1. junction between Ga₀.₈₁₂₅In₀.₁₈₇₅As and Hg₀.₆₂₅Cd₀.₁₈₇₅Mg₀.₁₈₇₅S₀.₈₇₅Se₀.₁₂₅ (substrate: ZnSe₀.₅₆₂₅Te₀.₄₃₇₅(110)): ML-HSE06 with spin–orbit coupling (remark: this method failed a lab check) Ec(Hg₀.₆₂₅Cd₀.₁₈₇₅Mg₀.₁₈₇₅S₀.₈₇₅Se₀.₁₂₅) - Ec(In₀.₁₈₇₅Ga₀.₈₁₂₅As) -0.4 eV
2. junction between Ge and AlP₀.₆₈₇₅As₀.₃₁₂₅ (substrate: GaAs(001)): ML-HSE06 with spin–orbit coupling (remark: this method failed a lab check) Ec(AlAs₀.₃₁₂₅P₀.₆₈₇₅) - Ec(Ge) -0.3 eV
3. junction between Hg₀.₁₈₇₅Zn₀.₈₁₂₅S₀.₇₅Te₀.₂₅ and Cd₀.₄₃₇₅Zn₀.₅₆₂₅S (substrate: In₀.₂₅Al₀.₇₅As(001)): ML-HSE06 with spin–orbit coupling (remark: this method failed a lab check) Ec(Zn₀.₅₆₂₅Cd₀.₄₃₇₅S) - Ec(Hg₀.₁₈₇₅Zn₀.₈₁₂₅S₀.₇₅Te₀.₂₅) 0.1 eV
4. In0.9375Al0.0625As0.375P0.625/GaP0.125Sb0.875 on In0.9375Al0.0625As(110): ML-HSE06 with spin–orbit coupling (remark: this method failed a lab check) Ec(GaP₀.₁₂₅Sb₀.₈₇₅) - Ec(In₀.₉₃₇₅Al₀.₀₆₂₅As₀.₃₇₅P₀.₆₂₅) 0.6 eV
5. junction between Mg₀.₈₁₂₅Hg₀.₁₈₇₅S and Si (substrate: GaP(001)): ML-HSE06 with spin–orbit coupling (remark: this method failed a lab check) Ec(Si) - Ec(Hg₀.₁₈₇₅Mg₀.₈₁₂₅S) -0.1 eV
6. Zn0.5Cd0.5Se/ZnSe0.0625Te0.9375 on InP(001): ML-HSE06 with spin–orbit coupling (remark: this method failed a lab check) Ec(ZnSe₀.₀₆₂₅Te₀.₉₃₇₅) - Ec(Zn₀.₅Cd₀.₅Se) 1.1 eV
7. junction between Ga₀.₈₇₅In₀.₁₂₅As and Al₀.₉₃₇₅In₀.₀₆₂₅As (substrate: Ge(110)): ML-HSE06 with spin–orbit coupling (remark: this method failed a lab check) Ec(In₀.₀₆₂₅Al₀.₉₃₇₅As) - Ec(In₀.₁₂₅Ga₀.₈₇₅As) 0.2 eV
8. junction between ZnO and Ga₀.₈₁₂₅Al₀.₁₈₇₅N (substrate: Al₀.₉₃₇₅Ga₀.₀₆₂₅N(0001)): ML-HSE06 with spin–orbit coupling (remark: this method failed a lab check) Ec(Al₀.₁₈₇₅Ga₀.₈₁₂₅N) - Ec(ZnO) 0.7 eV
9. In0.375Al0.3125Ga0.3125P/AlSb on GaAs(001): ML-HSE06 with spin–orbit coupling (remark: this method failed a lab check) Ec(AlSb) - Ec(In₀.₃₇₅Al₀.₃₁₂₅Ga₀.₃₁₂₅P) -0.2 eV
10. junction between In₀.₅₆₂₅Al₀.₁₂₅Ga₀.₃₁₂₅Sb and InAs (substrate: In₀.₄₁Al₀.₅₉As(001)): ML-HSE06 with spin–orbit coupling (remark: this method failed a lab check) Ec(InAs) - Ec(In₀.₅₆₂₅Al₀.₁₂₅Ga₀.₃₁₂₅Sb) -0.7 eV
11. junction between Sn₀.₁₂₅Si₀.₈₇₅ and Hg₀.₃₇₅Zn₀.₆₂₅S₀.₆₈₇₅Se₀.₃₁₂₅ (substrate: GaAs(110)): ML-HSE06 with spin–orbit coupling (remark: this method failed a lab check) Ec(Hg₀.₃₇₅Zn₀.₆₂₅S₀.₆₈₇₅Se₀.₃₁₂₅) - Ec(Si₀.₈₇₅Sn₀.₁₂₅) -0.3 eV
12. junction between ZnSe₀.₈₇₅S₀.₁₂₅ and Al₀.₄₃₇₅In₀.₅₆₂₅As (substrate: InP(001)): ML-HSE06 with spin–orbit coupling (remark: this method failed a lab check) Ec(In₀.₅₆₂₅Al₀.₄₃₇₅As) - Ec(ZnS₀.₁₂₅Se₀.₈₇₅) -0.1 eV
13. junction between Si and Zn₀.₆₂₅Hg₀.₃₇₅S (substrate: In₀.₄₅Ga₀.₅₅As(110)): ML-HSE06 with spin–orbit coupling (remark: this method failed a lab check) Ec(Hg₀.₃₇₅Zn₀.₆₂₅S) - Ec(Si) -0.3 eV
14. In0.3125Al0.6875As0.375Sb0.625/In0.6875Al0.3125As0.375Sb0.625 on InAs(001): ML-HSE06 with spin–orbit coupling (remark: this method failed a lab check) Ec(In₀.₆₈₇₅Al₀.₃₁₂₅As₀.₃₇₅Sb₀.₆₂₅) - Ec(In₀.₃₁₂₅Al₀.₆₈₇₅As₀.₃₇₅Sb₀.₆₂₅) -0.5 eV
15. junction between Al₀.₁₈₇₅In₀.₈₁₂₅As and InAs (substrate: InP(001)): ML-HSE06 with spin–orbit coupling (remark: this method failed a lab check) Ec(InAs) - Ec(In₀.₈₁₂₅Al₀.₁₈₇₅As) -0.3 eV
16. In0.25Ga0.75As0.75Sb0.25/Al0.0625Ga0.9375As0.8125P0.1875 on Ge(110): ML-HSE06 with spin–orbit coupling (remark: this method failed a lab check) Ec(Al₀.₀₆₂₅Ga₀.₉₃₇₅As₀.₈₁₂₅P₀.₁₈₇₅) - Ec(In₀.₂₅Ga₀.₇₅As₀.₇₅Sb₀.₂₅) 0.2 eV
17. junction between GaSb₀.₃₁₂₅As₀.₆₈₇₅ and GaP₀.₃₇₅As₀.₆₂₅ (substrate: GaAs(001)): ML-HSE06 with spin–orbit coupling (remark: this method failed a lab check) Ec(GaAs₀.₆₂₅P₀.₃₇₅) - Ec(GaAs₀.₆₈₇₅Sb₀.₃₁₂₅) 0.1 eV
18. junction between GaP and GaP₀.₄₃₇₅As₀.₅₆₂₅ (substrate: GaAs(001)): ML-HSE06 with spin–orbit coupling (remark: this method failed a lab check) Ec(GaAs₀.₅₆₂₅P₀.₄₃₇₅) - Ec(GaP) 0.2 eV
19. junction between CdSe and AlSb₀.₃₁₂₅As₀.₆₈₇₅ (substrate: InP(001)): ML-HSE06 with spin–orbit coupling (remark: this method failed a lab check) Ec(AlAs₀.₆₈₇₅Sb₀.₃₁₂₅) - Ec(CdSe) 1.0 eV
20. ZnSe0.8125Te0.1875/In0.8125Al0.1875P on GaAs(001): ML-HSE06 with spin–orbit coupling (remark: this method failed a lab check) Ec(In₀.₈₁₂₅Al₀.₁₈₇₅P) - Ec(ZnSe₀.₈₁₂₅Te₀.₁₈₇₅) -0.1 eV
21. In0.5Ga0.5Sb/AlAs0.75Sb0.25 on GaAs0.3125Sb0.6875(110): ML-HSE06 with spin–orbit coupling (remark: this method failed a lab check) Ec(AlAs₀.₇₅Sb₀.₂₅) - Ec(In₀.₅Ga₀.₅Sb) 0.3 eV
22. junction between Ga₀.₉₃₇₅In₀.₀₆₂₅Sb and In₀.₅Ga₀.₅As₀.₂₅P₀.₃₁₂₅Sb₀.₄₃₇₅ (substrate: InAs(001)): ML-HSE06 with spin–orbit coupling (remark: this method failed a lab check) Ec(In₀.₅Ga₀.₅As₀.₂₅P₀.₃₁₂₅Sb₀.₄₃₇₅) - Ec(In₀.₀₆₂₅Ga₀.₉₃₇₅Sb) -0.4 eV
23. junction between Ga₀.₁₈₇₅Al₀.₈₁₂₅P and In₀.₄₃₇₅Al₀.₅₆₂₅As₀.₂₅P₀.₇₅ (substrate: GaP(001)): ML-HSE06 with spin–orbit coupling (remark: this method failed a lab check) Ec(In₀.₄₃₇₅Al₀.₅₆₂₅As₀.₂₅P₀.₇₅) - Ec(Al₀.₈₁₂₅Ga₀.₁₈₇₅P) 0.0 eV
24. junction between Cd₀.₃₇₅Hg₀.₆₂₅Te and MgTe₀.₈₇₅Se₀.₁₂₅ (substrate: InP(001)): ML-HSE06 with spin–orbit coupling (remark: this method failed a lab check) Ec(MgSe₀.₁₂₅Te₀.₈₇₅) - Ec(Hg₀.₆₂₅Cd₀.₃₇₅Te) 1.2 eV